At the ML-r²SCAN+rVV10 with HSE06 band edges level, La(001)/M′-fergusonite-type YTaO<sub>4</sub>(−111) shows an electron Schottky barrier of 0.98 eV.
According to ML-RPBE, the Al<sub>2</sub>PtSe<sub>4</sub> (01-12) surface (P-3m1) has a ΔE_C (RPBE) of 4.00 eV.
At the ML-HSE06 level, the Se<sub>Fe</sub> defect in FeOsSiTi (F-43m) (remark: further charges may be stable) shows a (+1/0) charge transition level above the VBM of 1.27 eV.
According to an ML model of a learned potential, (SiO<sub>2</sub>)<sub>0.974</sub>(Y<sub>2</sub>O<sub>3</sub>)<sub>0.026</sub> glass has a density ρ of 2.30 g/cm^3.
At the ML-r²SCAN+rVV10 level, the Se<sub>4</sub>SmTl (001) surface (P4/nbm) (remark: 4f levels left out) shows a valence band maximum below the vacuum level of 3.82 eV.
At the ML-r2SCAN level, C<sub>4</sub>F<sub>27</sub>Ga<sub>3</sub>K<sub>6</sub> (P2/c) shows a bulk modulus of 20.7 GPa.
At the ML-r2SCAN level, the As<sub>2</sub>MnRbZn (001) surface (P4<sub>2</sub>/mmc) shows an E<sub>surf</sub> of 0.29 J/m2.
At the ML-r2SCAN level, Cs<sub>2</sub>F<sub>7</sub>O<sub>5</sub>Os<sub>3</sub> (C2/c) shows a formation energy per atom of -1.93 eV atom⁻¹.